Estimated by a model fitted to DFT

Crystal, System, Functional, Remark, +2/0 ionization level above the VBM [eV]
zincite (ZnO), Co interstitial paired with the H_i defect at nearest-neighbour distance, ML-HSE06, shallow levels aren't counted, 2.53